Surrogate-model predictions

formula & functional & remark & work of separation W_sep [J/m^2] \\
\hline
Sb2Te3(0001)/Sb2Te2Se(0001) junction & ML-estimated r²SCAN+rVV10 & - & 0.33 \\
Fm-3m Cu(100) on P63/mmc Ti2AlC(0001) & ML-estimated r²SCAN+rVV10 & - & 4.33 \\
Fm-3m LaBi(100) on I4/m Ti5Se4(100) & ML-estimated r²SCAN+rVV10 & - & 0.68 \\
cubic TaN(100)/PbBrF(001) junction & ML-estimated r²SCAN+rVV10 & this method failed a lab check: work of separation & 0.64 \\
Ti2GaC(0001)/SnS(100) junction & ML-estimated r²SCAN+rVV10 & this method failed a lab check: work of separation & 3.3 \\
Pb(100)/Nb3Sn(100) junction & ML-estimated r²SCAN+rVV10 & - & 2.12 \\
Na3AgO2(011)/ZnGeAs2(101) junction & ML-estimated r²SCAN+rVV10 & - & 0.77 \\
body-centered cubic W(110)/LaAsTe(001) junction & ML-estimated r²SCAN+rVV10 & this method failed a lab check: work of separation & 1.88 \\
Pt(001) on LiF(110) (rock salt structure) & ML-estimated r²SCAN+rVV10 & this method failed a lab check: a work of adhesion's change between two substrates & 0.6 \\
TaB(111)/YbIn(100) junction & ML-estimated r²SCAN+rVV10 & - & 2.79 \\
Mo3Te4(01-12)/tetragonal BaTiO3(110) junction & ML-estimated r²SCAN+rVV10 & this method failed a lab check: work of separation & 0.53 \\
BaCu2O2(001)/orthorhombic CsPbBr3(010) junction & ML-estimated r²SCAN+rVV10 & - & 0.93 \\
Ni3Se2(01-12)/FePd(101) junction & ML-estimated r²SCAN+rVV10 & - & 1.77 \\
P4/mmm TaRu(110) on P63/mmc Na3As(10-10) & ML-estimated r²SCAN+rVV10 & this method failed a lab check: work of separation & 1.48 \\
Mo3Ga(100)/TbZn(110) junction & ML-estimated r²SCAN+rVV10 & - & 3.39 \\
BaGeO3(001)/ScPO4(110) junction & ML-estimated r²SCAN+rVV10 & - & 0.81 \\
LaZn(110)/SrTiO3(110) junction & ML-estimated r²SCAN+rVV10 & this method failed a lab check: work of separation & 2.25 \\
WC(10-10)/Cd(0001) junction & ML-estimated r²SCAN+rVV10 & - & 1.38 \\
I4/mmm K2UO4(001) on P42/mnm TiO2(100) & ML-estimated r²SCAN+rVV10 & - & 0.44 \\
Fd-3m Ge(100) on Fm-3m MnSe(100) & ML-estimated r²SCAN+rVV10 & - & 0.97 \\
BaMg2Sb2(0001)/Sr2Ge(010) junction & ML-estimated r²SCAN+rVV10 & - & 1.09 \\
Ni(100)/FeSi(100) junction & ML-estimated r²SCAN+rVV10 & this method failed a lab check: work of separation & 4.26 \\
ZrRh3(111)/Pt2B(0001) junction & ML-estimated r²SCAN+rVV10 & - & 4.2 \\
Fm-3m Pt(100) on Fm-3m YN(100) & ML-estimated r²SCAN+rVV10 & this method failed a lab check: work of separation & 2.67 \\